# Neural-network predictions for materials that may not exist (not first-principles results)

ML-r2SCAN+rVV10 predicts that GdYO₂Te(100) surface [I4mm] has an IP of 3.85 eV.

ML-r2SCAN+rVV10 predicts that Cu₂SiS₃(100) surface [Cmc2₁] has an IP of 5.27 eV.

ML-r2SCAN+rVV10 gives PoTeSe(011̄2) surface [P3̄m1] an IP of 5.10 eV.

ML-r2SCAN+rVV10 predicts that the (112) surface of KSrAs [P4/nmm] has an IP of 2.51 eV.

ML-r2SCAN gives the (001) surface of In2Ti2O7 [C2/m] an IP of 7.36 eV.

ML-LDA gives Mg₃Ga₃N₅(101̄) surface [P1̄] an IP of 4.36 eV.

ML-r2SCAN+rVV10 gives Rb₂NaAs(100) surface [Cmcm] an IP of 1.81 eV.

ML-r2SCAN predicts that CsAlS₂(311) surface [C2/c] has an IP of 5.09 eV.